Estimated by a model fitted to DFT

ML-estimated r2SCAN+rVV10 gives SrNbO3(010) (Pnma)/gold(100) (Fm-3m) a separation work of 1.87 J m-2.
ML-estimated r2SCAN+rVV10 predicts that tantalum(110) (Im-3m)/magnesium selenide (100) (Fm-3m) (remark: this method failed a lab check: work of separation) has a separation work of 1.67 J m-2.
ML-estimated r2SCAN+rVV10 predicts that nickel monoaluminide (110) on a cuprous oxide (111) substrate (remark: this method failed a lab check: a work of adhesion's change between two substrates) has an ideal work of separation (W_sep) of 2.19 J m-2.
ML-estimated r2SCAN+rVV10 gives titanium(0001) (P63/mmc)/Ru4Si3(001) (Pnma) a separation work of 5.2 J m-2.
ML-estimated r2SCAN+rVV10 gives manganese telluride (10-10) (P63/mmc)/lanthanum fluoride selenide (10-10) (P63/mmc) a separation work of 0.58 J m-2.
ML-estimated r2SCAN+rVV10 predicts that P63/mmc Mg(0001) on Cmcm DyCl3(010) (remark: this method failed a lab check: work of separation) has a separation work of 0.5 J m-2.
ML-estimated r2SCAN+rVV10 gives Ru2Si(001) (Pnma)/nickel diantimonide (010) (Pnnm) a separation work of 2.89 J m-2.
ML-estimated r2SCAN+rVV10 predicts that indium(110) (I4/mmm)/SrZrN2(10-14) (R-3m) (remark: this method failed a lab check: work of separation) has a separation work of 0.88 J m-2.